Formula; Functional; Remark; Static dielectric constant
amorphous Y/Ti/Si-doped Ta₂O₅ (14 cation % Y, 7 cation % Ti and 2 cation % Si); ML-DFT-r2SCAN; a learned potential made the glass; 18.7
a-Hf₂₉.₉Lu₇O₄₈.₆N₁₄.₅; ML-DFT-r2SCAN; a learned potential made the glass; 21.1